Learned estimates of DFT results

ML-r2SCAN+rVV10 run on Al3S2 in I4/mmm finished: average linear thermal expansivity at T = 300 K = 15 ×10⁻⁶ K⁻¹
ML-r2SCAN, quasi-harmonic to first order run on Ca2LiN2Ni in Pmmm finished: average linear CTE at 300 K (r2SCAN) = 11 ×10⁻⁶ K⁻¹